Learned estimates of DFT results for real and hypothetical materials

When NiPdF₆ in #148 (at 300 K) is calculated with ML-r²SCAN+U, the monoisotopic lattice thermal conductivity is 12.8 W/(m K). We ran ML-r2SCAN on La₃RhGa₃ in #12 and found that its G is 20.1 GPa. We ran ML-r²SCAN+U on BiGeO₃ in #11 and found that its incompressibility is 62 GPa. We ran ML-r²SCANh on LaPS₃ in #33 and found that its low-frequency dielectric constant is 14.1. We ran ML-r²SCAN+rVV10 on a-Se₃₁Ta₂₅Te₄₄ (remark: a learned potential made the glass) and found that its Young's modulus (Y) is 28.0 GPa. We ran ML-r2SCAN on a neutral N vacancy in Al7YN8 in Cm (N-rich) and found that its E_form is 4.70 eV. When a Mg monovacancy (VMg) in Cu₂MgSnSe₄ in #82 (in the growth that favours it most) is calculated with ML-r²SCAN with HSE06 band edges (remark: further charges may be stable), the formation energy with the Fermi level at midgap is 1.25 eV. When the (101) surface of MnCoIn in I4mm is calculated with an ML model of the study of adsorption in HSE06 (starting from r²SCAN's structures), the Cl adsorption energy (HSE06) is -1.52 eV.